Meanwhile, the ML-estimated lattice constant a of LaI0.705N0.235 (Fm-3m) is 0.665 nm.